Estimates from a network trained on simulations for possibly hypothetical materials

We ran ML-r2SCAN on a-Si₀.₄C₀.₃₂B₀.₁₉N₀.₀₉ (2.850 g/cc) (remark: a learned potential made the glass) and found that its static k value is 13.9.
When a-Ge₀.₀₆Se₀.₄₄S₀.₅ is calculated with ML-r²SCAN+rVV10 (remark: a learned potential made the glass), the formation energy is 0.06 eV per atom.